Estimates for ideal, clean interfaces

Fm-3m Pb(100)/P6₃mc GaN(10-10) was studied in ML-r2SCAN+rVV10 (remark: this method failed a lab check: work of separation), where its W_sep equals 0.95 J m⁻². Pm-3m ScPd₃(111)/R-3m SrNiF₆(11-20) was studied in ML-r2SCAN+rVV10 (remark: this method failed a lab check: work of separation), where its W_sep equals 3 J m⁻². Within ML-r2SCAN+rVV10, Cmmm CdUO₄(010)/I4/mmm Ba₂ZrS₄(001) is found to have a W_sep of 0.61 J m⁻². Fd-3m ZrMo₂(111)/C2/c ZnSiO₃(100) was studied in ML-r2SCAN+rVV10 (remark: this method failed a lab check: work of separation), where its W_sep equals 3.44 J m⁻². Within ML-r2SCAN+rVV10, C2/m Ni₃Sn₄(001)/I4/mcm Ta₂Ni(101) is found to have a W_sep of 3.56 J m⁻². P2₁/m Nb₂Se₃(10-1)/C2/m BaBiO₃(111) was studied in ML-r2SCAN+rVV10 (remark: this method failed a lab check: work of separation), where its W_sep equals 1.34 J m⁻². Within ML-r2SCAN+rVV10, P-4m2 InGaAs₂(001) [zincblende (100)]/Fd-3m C(100) is found to have a W_sep of 2.85 J m⁻². Within ML-r2SCAN+rVV10, Pm-3m TiRu(110)/I4/mmm OsAl₂(001) (remark: this method failed a lab check: work of separation) is found to have a W_sep of 3.87 J m⁻². R-3m Ca₂Pt₃O₈(0001)/R-3m B₆P(0001) was studied in ML-r2SCAN+rVV10, where its W_sep equals 4.54 J m⁻². a film of NiAl(110) on Sr-terminated SrZrO₃(010) (orthorhombic perovskite type) was studied in ML-r2SCAN+rVV10 (remark: this method failed a lab check: a work of adhesion's change between two substrates), where its W_sep equals 1.08 J m⁻². Within ML-r2SCAN+rVV10, Pnnm CuSe₂(010)/R-3m Bi₃Se₄(0001) is found to have a W_sep of 0.3 J m⁻². Within ML-r2SCAN+rVV10, Pm-3m PdCu₃(110)/P4₂/n Zr₃Si(100) is found to have a W_sep of 4.05 J m⁻². Within ML-r2SCAN+rVV10, Cmcm TiSi₂(021)/R-3m Ba₂NF(0001) (remark: this method failed a lab check: work of separation) is found to have a W_sep of 0.89 J m⁻². Fm-3m PtSn₂(111)/I-42d CuAlSe₂(110) was studied in ML-r2SCAN+rVV10 (remark: this method failed a lab check: work of separation), where its W_sep equals 0.6 J m⁻². P6₃/m Ca₅P₃O₁₂F(0001)/I4/mcm CsN₃(110) was studied in ML-r2SCAN+rVV10, where its W_sep equals 0.44 J m⁻². P6₃/mmc Dy(10-10)/P6₃/mmc Cr₂AlC(0001) was studied in ML-r2SCAN+rVV10, where its W_sep equals 3.37 J m⁻².